Estimates for ideal, clean interfaces

Formula, Theory, Remark, Ideal work of separation (W_sep) [J/m2]
P42/mnm MgSb2O6(100) on Fm-3m SnTe(110), ML-estimated r²SCAN+rVV10, -, 0.99
cubic Mo3Ga(100)/cubic Nb3Ge(100) interface, ML-estimated r²SCAN+rVV10, -, 4.97
trigonal SiTe2(0001)/orthorhombic Ca2Si(001) interface, ML-estimated r²SCAN+rVV10, this method failed a lab check: work of separation, 1.2
tetragonal SrGa4(112)/cubic CdSe(100) interface, ML-estimated r²SCAN+rVV10, this method failed a lab check: work of separation, 1.02
fcc Pd(111)/4H-CdBr2(0001) [4H polytype] interface, ML-estimated r²SCAN+rVV10, this method failed a lab check: work of separation, 0.5
bcc Cr(110)/cubic Co2MnGa(100) interface, ML-estimated r²SCAN+rVV10, -, 4.66
L12 NbIr3(111)/orthorhombic Hf3AlN(001) interface, ML-estimated r²SCAN+rVV10, -, 4.56
Pbam Ti9Se2(100) on P63/mmc CaIn2P2(0001), ML-estimated r²SCAN+rVV10, this method failed a lab check: work of separation, 2.62
bcc Li(110)/B2 YAg(111) interface, ML-estimated r²SCAN+rVV10, -, 1.43
tetragonal CoPt(100)/cubic TaIr3(100) interface, ML-estimated r²SCAN+rVV10, -, 5.69
bcc Cr(100)/orthorhombic P(010) interface, ML-estimated r²SCAN+rVV10, this method failed a lab check: work of separation, 3.02
Fm-3m SnF3(111) on Fm-3m Ar(111), ML-estimated r²SCAN+rVV10, -, 0.14
cubic Ge(100)/rhombohedral CuInO2(01-12) interface, ML-estimated r²SCAN+rVV10, -, 1.15
orthorhombic Si2N2O(110)/cubic Ca3BiN(110) interface, ML-estimated r²SCAN+rVV10, -, 1.55
cubic CuI(100)/rhombohedral LaCuO2(01-12) interface, ML-estimated r²SCAN+rVV10, -, 0.61
P63/mmc Ti2InN(0001) on P-31c Ti3O(0001), ML-estimated r²SCAN+rVV10, -, 4.82
cubic CoGa(111)/hexagonal MoTe2(0001) interface, ML-estimated r²SCAN+rVV10, this method failed a lab check: work of separation, 1.19
rutile IrO2(110)/orthorhombic Ba5Sb4(100) interface, ML-estimated r²SCAN+rVV10, this method failed a lab check: work of separation, 2.52
I4/mmm Y2BiO2(103) on Fm-3m CaF2(110), ML-estimated r²SCAN+rVV10, this method failed a lab check: work of separation, 0.87
cubic CdS(110)/cubic CsBr(110) interface, ML-estimated r²SCAN+rVV10, -, 0.46
antifluorite Rh2P(110)/hexagonal NiAs(10-11) interface, ML-estimated r²SCAN+rVV10, -, 2.53
delafossite PtCoO2(11-20)/body-centered tetragonal In(101) interface, ML-estimated r²SCAN+rVV10, -, 2.14
orthorhombic Ni3B(001)/face-centered cubic Ag(100) interface, ML-estimated r²SCAN+rVV10, -, 2.75
L10 MnPt(001)/rhombohedral SmSI(0001) interface, ML-estimated r²SCAN+rVV10, this method failed a lab check: work of separation, 0.53